# Learned estimates of DFT results for materials that may not exist

Q: What does ML-r²SCAN, quasi-harmonic to first order give for MnTiN$_2$ in P4/mmm?
A: The mean linear thermal expansion coefficient at 300 K from r2SCAN is 10 ×10⁻⁶ K⁻¹.

Task: estimate the ML-r²SCAN, quasi-harmonic to first order result for Nb3Co2AuSe10 in P-4m2.
Answer: mean linear thermal expansion coefficient at 300 K from r2SCAN 10 ×10⁻⁶ K⁻¹

Q: What does ML-r²SCAN, quasi-harmonic to first order give for YNb$_2$Sc in Cmcm?
A: The mean linear thermal expansion coefficient at 300 K from r2SCAN is 9 ×10⁻⁶ K⁻¹.

Q: What does ML-r²SCAN+rVV10, quasi-harmonic to first order give for Sr$_2$AlSi in R3m?
A: The mean linear thermal expansion coefficient at 300 K from r2SCAN is 14 ×10⁻⁶ K⁻¹.

Q: What does ML-r²SCAN, quasi-harmonic to first order give for Ba$_5$MnV$_{12}$Si$_9$ in I4/m?
A: The mean linear thermal expansion coefficient at 300 K from r2SCAN is 11 ×10⁻⁶ K⁻¹.

Task: estimate the ML-DFT-r2SCAN result for Mn$_3$Ge in Pm$\bar{3}$m.
Answer: average linear thermal expansion coefficient at 300 K 17 ×10⁻⁶ K⁻¹

Task: estimate the ML-DFT-r2SCAN result for Ce$_2$WC$_2$ in P4$_2$/mnm.
Answer: average linear thermal expansion coefficient at 300 K 6 ×10⁻⁶ K⁻¹

Q: What does ML-DFT-r2SCAN give for Ru$_3$O$_8$ in Pmma?
A: The average linear thermal expansion coefficient at 300 K is 6 ×10⁻⁶ K⁻¹.

Task: estimate the ML-DFT-r2SCAN result for As$_2$B in I4/mcm.
Answer: average linear thermal expansion coefficient at 300 K 8 ×10⁻⁶ K⁻¹

Task: estimate the ML-DFT-r2SCAN result for Dy$_2$O$_3$ in C2/m.
Answer: average linear thermal expansion coefficient at 300 K 8 ×10⁻⁶ K⁻¹

Q: What does ML-r²SCAN, quasi-harmonic to first order give for Ta4SnC2P in P-6m2?
A: The mean linear thermal expansion coefficient at 300 K from r2SCAN is 7 ×10⁻⁶ K⁻¹.

Task: estimate the ML-r²SCAN, quasi-harmonic to first order result for Mg$_3$Ta$_2$Nb$_2$Ga$_2$Cu$_3$ in Fmm2.
Answer: mean linear thermal expansion coefficient at 300 K from r2SCAN 11 ×10⁻⁶ K⁻¹

Task: estimate the ML-DFT-r2SCAN result for Ti$_{12}$Mn$_7$Fe$_{14}$Si$_2$O in P2.
Answer: average linear thermal expansion coefficient at 300 K 9 ×10⁻⁶ K⁻¹

Task: estimate the ML-r²SCAN, quasi-harmonic to first order result for Ba2CaMoO6 in P3.
Answer: mean linear thermal expansion coefficient at 300 K from r2SCAN 11 ×10⁻⁶ K⁻¹

Task: estimate the ML-r²SCAN+rVV10, quasi-harmonic to first order result for Cu$_2$GeI$_4$ in P$\bar{3}$m1.
Answer: mean linear thermal expansion coefficient at 300 K from r2SCAN 25 ×10⁻⁶ K⁻¹

Q: What does ML-DFT-r2SCAN give for MnFe$_2$Co$_2$Si$_3$ in Amm2?
A: The average linear thermal expansion coefficient at 300 K is 11 ×10⁻⁶ K⁻¹.

Task: estimate the ML-r²SCAN+rVV10, quasi-harmonic to first order result for Cs5SnAs2P in P21/c.
Answer: mean linear thermal expansion coefficient at 300 K from r2SCAN 27 ×10⁻⁶ K⁻¹

Task: estimate the ML-r²SCAN, quasi-harmonic to first order result for Zn$_3$MnS$_4$ in Pmn2$_1$.
Answer: mean linear thermal expansion coefficient at 300 K from r2SCAN 7 ×10⁻⁶ K⁻¹

Task: estimate the ML-r²SCAN, quasi-harmonic to first order result for V$_2$CrEu in F$\bar{4}$3m.
Answer: mean linear thermal expansion coefficient at 300 K from r2SCAN 13 ×10⁻⁶ K⁻¹

Task: estimate the ML-r²SCAN+rVV10, quasi-harmonic to first order result for Cs3VSe4 in Pnma.
Answer: mean linear thermal expansion coefficient at 300 K from r2SCAN 28 ×10⁻⁶ K⁻¹

Task: estimate the ML-r²SCAN, quasi-harmonic to first order result for Au$_3$Sn$_5$Sb in P2/m.
Answer: mean linear thermal expansion coefficient at 300 K from r2SCAN 15 ×10⁻⁶ K⁻¹

Task: estimate the ML-DFT-r2SCAN result for Li$_2$TiO$_3$ in Fddd.
Answer: average linear thermal expansion coefficient at 300 K 19 ×10⁻⁶ K⁻¹

Task: estimate the ML-DFT-r2SCAN result for PtZn$_8$Ga$_2$ in C2/m.
Answer: average linear thermal expansion coefficient at 300 K 20 ×10⁻⁶ K⁻¹

Q: What does ML-DFT-r2SCAN give for Hf$_3$SnB in Cmcm?
A: The average linear thermal expansion coefficient at 300 K is 7 ×10⁻⁶ K⁻¹.